{"compound": "ScPSe₃S", "space_group": "P1̄", "system": "I_S", "method": "ML-DD-RSH-CAM", "remark": "further charges may be stable", "(1+/0) defect level above the top of the valence band [eV]": 1.46}
{"compound": "Ag₂CdSiTe₂Se₂", "space_group": "C2", "system": "I_Te", "method": "ML-r²SCAN+rVV10 with HSE06 band edges", "remark": "further charges may be stable", "(1+/0) defect level above the top of the valence band [eV]": 1.26}
{"compound": "AlSi₃N₅", "space_group": "Pna2₁", "system": "Se_Si", "method": "ML-HSE06", "remark": "further charges may be stable", "(1+/0) defect level above the top of the valence band [eV]": 2.03}
{"compound": "MgBr₂·9H₂O", "space_group": "C2/c", "system": "Se_Br", "method": "ML-HSE06", "remark": "further charges may be stable", "(1+/0) defect level above the top of the valence band [eV]": 1.67}
{"compound": "BaAl₂O(BO₃)₂", "space_group": "R32", "system": "Dy_Al", "method": "ML-r²SCAN with HSE06 band edges", "remark": "further charges may be stable; 4f levels left out", "(1+/0) defect level above the top of the valence band [eV]": 1.03}
{"compound": "Na2Se", "space_group": "Fm-3m", "system": "Zn on Se's site", "method": "ML-r²SCAN+rVV10 with HSE06 band edges", "remark": "further charges may be stable", "(1+/0) defect level above the top of the valence band [eV]": 2.03}
{"compound": "MgZnSe₂", "space_group": "I4̄2d", "system": "Y_Zn", "method": "ML-HSE06", "remark": "further charges may be stable", "(1+/0) defect level above the top of the valence band [eV]": 3.00}
{"compound": "AgZnGdSe₃", "space_group": "Cm", "system": "Zn_Ag", "method": "ML-r²SCAN+rVV10 with HSE06 band edges", "remark": "further charges may be stable", "(1+/0) defect level above the top of the valence band [eV]": 1.85}
{"compound": "ZnP₂", "space_group": "P4₃2₁2", "system": "Se_P", "method": "ML-HSE06", "remark": "further charges may be stable", "(1+/0) defect level above the top of the valence band [eV]": 1.66}
{"compound": "ErCu₃S₃", "space_group": "R3̄", "system": "v_Er", "method": "ML-r²SCAN+rVV10 with HSE06 band edges", "remark": "further charges may be stable; 4f levels left out", "(1+/0) defect level above the top of the valence band [eV]": 0.09}
{"compound": "Ag₂Ga₂Te₃Se", "space_group": "C2", "system": "Ga_Ag", "method": "ML-r²SCAN+rVV10 with HSE06 band edges", "remark": "further charges may be stable", "(1+/0) defect level above the top of the valence band [eV]": 0.80}
{"compound": "SrNbVO₆", "space_group": "P4/mmm", "system": "Cr_V", "method": "ML-DD-RSH-CAM", "remark": "further charges may be stable", "(1+/0) defect level above the top of the valence band [eV]": 0.79}
{"compound": "SrTe", "space_group": "Fm3̄m", "system": "F_Te", "method": "ML-HSE06", "remark": "further charges may be stable", "(1+/0) defect level above the top of the valence band [eV]": 2.34}
{"compound": "RuGeO₄", "space_group": "Cmmm", "system": "Mn_Ge", "method": "ML-HSE06", "remark": "further charges may be stable", "(1+/0) defect level above the top of the valence band [eV]": 0.09}
{"compound": "Cd₃ZnSe₄", "space_group": "P4̄3m", "system": "Al_Zn", "method": "ML-r²SCAN+rVV10 with HSE06 band edges", "remark": "further charges may be stable", "(1+/0) defect level above the top of the valence band [eV]": 1.69}
{"compound": "MgW₃S₄", "space_group": "P1̄", "system": "In_S", "method": "ML-r²SCAN with HSE06 band edges", "remark": "further charges may be stable", "(1+/0) defect level above the top of the valence band [eV]": 0.75}
{"compound": "BaCuScS₃", "space_group": "Cmcm", "system": "Gd_Ba", "method": "ML-HSE06", "remark": "further charges may be stable; 4f levels left out", "(1+/0) defect level above the top of the valence band [eV]": 1.76}
{"compound": "C18H10O4", "space_group": "P-1", "system": "H on C's site", "method": "ML-r²SCAN with HSE06 band edges", "remark": "further charges may be stable", "(1+/0) defect level above the top of the valence band [eV]": 0.87}
{"compound": "ZnAs₂", "space_group": "C222₁", "system": "Asᵢ", "method": "ML-HSE06", "remark": "further charges may be stable", "(1+/0) defect level above the top of the valence band [eV]": 0.70}
{"compound": "Li₂CN₂", "space_group": "I4/mmm", "system": "La_Li", "method": "ML-HSE06", "remark": "further charges may be stable", "(1+/0) defect level above the top of the valence band [eV]": 3.30}
{"compound": "AgCu₅O₃", "space_group": "P3̄m1", "system": "Hᵢ", "method": "ML-r²SCAN with HSE06 band edges", "remark": "further charges may be stable", "(1+/0) defect level above the top of the valence band [eV]": 1.12}
{"compound": "double perovskite Ca₃TeO₆", "system": "Mo_Te", "method": "ML-HSE06", "remark": "further charges may be stable", "(1+/0) defect level above the top of the valence band [eV]": 1.25}
{"compound": "PtSiO4", "space_group": "Cmmm", "system": "interstitial Si", "method": "ML-DD-RSH-CAM", "remark": "further charges may be stable", "(1+/0) defect level above the top of the valence band [eV]": 2.61}
{"compound": "Li₂WO₄", "space_group": "Pnma", "system": "v_O", "method": "ML-DD-RSH-CAM", "remark": "further charges may be stable", "(1+/0) defect level above the top of the valence band [eV]": 5.16}